Machine-learning estimates, not calculations

Compound & Theory & Remark & Result \\
\hline
Mo(110) on Li2CO3(001) (zabuyelite structure) & ML-predicted r2SCAN+rVV10 & this method failed a lab check: a work of adhesion's change between two substrates & work of interfacial separation per unit area 0.51 J/m^2 \\
cubic LaTe(100) with a hexagonal AuSn(10-10) overlayer & ML-predicted r2SCAN+rVV10 & - & interface separation energy 1.18 J/m^2 \\
P4/mmm NbRu(110) on P213 CoSi(100) & ML-predicted r2SCAN+rVV10 & - & interface separation energy 4.52 J/m^2 \\
tetragonal LaOCl(001) with a tetragonal BaZrN$_{2}$(001) overlayer & ML-predicted r2SCAN+rVV10 & - & interface separation energy 0.47 J/m^2 \\